ML estimates for materials that may not exist

compound	space group	functional	rms Fermi velocity [×10⁵ m/s]
hexagonal Zr$_{2}$Sn	P$\bar{6}$2m, no. 189	ML-r2SCAN meta-GGA	3.5
orthorhombic Y$_{2}$P$_{4}$Al$_{3}$	Cmce, no. 64	ML-r2SCAN meta-GGA	5.7
monoclinic Y$_{24}$AgPt$_{2}$Au$_{6}$	C2/m, no. 12	ML-r2SCAN meta-GGA	2.0
tetragonal Zn$_{2}$Cu$_{4}$InSn$_{3}$	P$\bar{4}$m2, no. 115	ML-r2SCAN meta-GGA	11
Pd5Co2Au5	C2/m	ML-r2SCAN meta-GGA	5.2
orthorhombic Bi$_{4}$PSe$_{7}$	Immm, no. 71	ML-r²SCAN+rVV10	4.8
TaTi2Tc2Mo2W2	Pmmm	ML-r2SCAN meta-GGA	6.3
tetragonal Sn$_{3}$Zn$_{5}$	I4/mmm, no. 139	ML-r2SCAN meta-GGA	12
tetragonal SrAu$_{2}$SnSi	P4/nmm, no. 129	ML-r2SCAN meta-GGA	9
orthorhombic Hf$_{3}$Ti$_{5}$	Cmcm, no. 63	ML-r2SCAN meta-GGA	2.6
Zn2TiGa4	I4/mmm	ML-r2SCAN meta-GGA	7.5
Sc4CuO	Cmcm	ML-r2SCAN meta-GGA	2.0
orthorhombic GaAu$_{2}$Si	Cmcm, no. 63	ML-r2SCAN meta-GGA	9
Sc6Ag5Sn	Immm	ML-r2SCAN meta-GGA	3.6
cubic HfTiIrGa	F$\bar{4}$3m, no. 216	ML-r2SCAN meta-GGA	2.6
Cu9As2P4	P4mm	ML-r2SCAN meta-GGA	6.3
tetragonal MnCuNi$_{3}$	I4mm, no. 107	ML-r2SCAN meta-GGA	4.1
orthorhombic Zr$_{17}$Be$_{3}$B$_{3}$N$_{15}$	Pnma, no. 62	ML-r2SCAN meta-GGA	4.5
tetragonal CsY$_{4}$Mg$_{6}$In$_{2}$Pd$_{7}$	P$\bar{4}$m2, no. 115	ML-r2SCAN meta-GGA	4.6
cubic Y$_{6}$Zn$_{23}$	Fm$\bar{3}$m, no. 225	ML-r2SCAN meta-GGA	4.6
cubic ScNbTcIn	F$\bar{4}$3m, no. 216	ML-r2SCAN meta-GGA	3.0
tetragonal NbAg$_{7}$	P4mm, no. 99	ML-r2SCAN meta-GGA	7.2
monoclinic Ti$_{5}$Sn$_{2}$	C2/c, no. 15	ML-r2SCAN meta-GGA	1.5
BaSr2Zr6Ti3	P3m1	ML-r2SCAN meta-GGA	2.2
hexagonal Sc$_{4}$Ga$_{2}$Ni$_{3}$Pd$_{3}$	P6$_{3}$/mmc, no. 194	ML-r2SCAN meta-GGA	3.0
monoclinic YMgGa$_{11}$	C2/m, no. 12	ML-r2SCAN meta-GGA	9
La3ScIn2	Ibam	ML-r2SCAN meta-GGA	2.4
tetragonal In$_{2}$MgGe$_{2}$	P4/mbm, no. 127	ML-r2SCAN meta-GGA	8
orthorhombic La$_{4}$Ni$_{3}$Au	Pmm2, no. 25	ML-r2SCAN meta-GGA	4.4
monoclinic La$_{5}$In$_{2}$	C2/c, no. 15	ML-r2SCAN meta-GGA	1.9
orthorhombic Y$_{8}$VAg$_{2}$Te$_{2}$PS$_{2}$	Pmmm, no. 47	ML-r2SCAN meta-GGA	2.9
orthorhombic Lu$_{3}$Ge$_{7}$	Cmmm, no. 65	ML-r2SCAN meta-GGA	7.4